Machine-learning estimates, not calculations

surrogate r2SCAN+rVV10 gives the rhombohedral Bi<sub>3</sub>Se<sub>4</sub> (0001)/rhombohedral RbDyS<sub>2</sub> (11-20) interface (remark: this method failed a lab check: work of separation) an ideal work of separation (W<sub>sep</sub>) of 0.4 J m-2.
surrogate r2SCAN+rVV10 predicts that the tetragonal MnGa (001)/tetragonal ZnF<sub>2</sub> (110) interface (remark: this method failed a lab check: work of separation) has an ideal work of separation (W<sub>sep</sub>) of 1.5 J m-2.
surrogate r2SCAN+rVV10 gives the hexagonal Cd (0001)/pyrite-type PdSb<sub>2</sub> (111) interface an ideal work of separation (W<sub>sep</sub>) of 1.8 J m-2.
surrogate r2SCAN+rVV10 predicts that the cubic Li<sub>3</sub>Sb (100)/tetragonal NiSi<sub>3</sub>P<sub>4</sub> (100) interface has an ideal work of separation (W<sub>sep</sub>) of 1.1 J m-2.